Estimates for ideal, clean interfaces

P4$_{2}$/mnm IrO$_{2}$(100) on Fm$\bar{3}$m ThSe(100) was studied in estimated r2SCAN+rVV10, where its ideal work of separation equals 4.45 J m⁻².
Within estimated r2SCAN+rVV10, I4/mmm MoSi$_{2}$(110) on R$\bar{3}$m AgScO$_{2}$(01$\bar{1}$2) (remark: this method failed a lab check: work of separation) is found to have an ideal work of separation of 1.48 J m⁻².
Fm$\bar{3}$m Co$_{2}$FeSi(110) on R3m MoS$_{2}$(0001) was studied in estimated r2SCAN+rVV10 (remark: this method failed a lab check: work of separation), where its ideal work of separation equals 1.01 J m⁻².
P4/mmm MnPt(101) on P6$_{3}$/mmc Cd(10$\bar{1}$0) was studied in estimated r2SCAN+rVV10, where its ideal work of separation equals 2.02 J m⁻².
Within estimated r2SCAN+rVV10, Cmcm HfSi2(001) on Fddd TiSi2(111) is found to have an ideal work of separation of 2.23 J m⁻².
Within estimated r2SCAN+rVV10, Fm$\bar{3}$m Rh(100) on R$\bar{3}$m KLaO$_{2}$(10$\bar{1}$4) (remark: this method failed a lab check: work of separation) is found to have an ideal work of separation of 1.19 J m⁻².
Within estimated r2SCAN+rVV10, Cmcm HfSi$_{2}$(001) on Pm$\bar{3}$m NiAl(110) is found to have an ideal work of separation of 2.85 J m⁻².
Within estimated r2SCAN+rVV10, P4/nmm SnO(001) on P2$_{1}$3 RuGe(100) is found to have an ideal work of separation of 1.31 J m⁻².